Machine-learning estimates, not calculations

[ML-r2SCAN+rVV10] cubic PbTiO3(110) deposited on cubic AgBr(100): work of separation (WoS) = 0.5 J/m^2
[ML-r2SCAN+rVV10] Ce(111) on a LaGaO3(100) (orthorhombic perovskite type) substrate (remark: this method failed a lab check: a work of adhesion's change between two substrates): interfacial cleavage energy = 2.5 J/m^2